| Compound | Functional | Remark | Unrelaxed work of separation [J m-2] |
|---|---|---|---|
| largely disordered NbPt on top of amorphous HfO2 | ML-DFT (r2SCAN) | a learned potential made the glass | 3.53 |
| Mo3Ru on top of amorphous HfSiO4 | ML-DFT (r2SCAN) | a learned potential made the glass | 1.70 |
| PdSc on amorphous SiO2 | ML-DFT (r2SCAN) | a learned potential made the glass | 2.26 |
| Mo3Cr on top of amorphous SiO2 | ML-DFT (r2SCAN) | a learned potential made the glass | 1.80 |
| largely disordered Ru3Lu on top of amorphous ZrO2 | ML-DFT (r2SCAN) | a learned potential made the glass | 4.16 |
| largely disordered BaTi on top of amorphous HfO2 | ML-DFT (r2SCAN) | a learned potential made the glass | 3.05 |
| crystalline MoNb on top of amorphous HfO2, with 7 O/nm² at the interface | ML-DFT (r2SCAN) | a learned potential made the glass | 2.72 |
| crystalline Lu3Mg on top of amorphous HfSiO4, with 2 O/nm² at the interface | ML-DFT (r2SCAN) | a learned potential made the glass | 3.34 |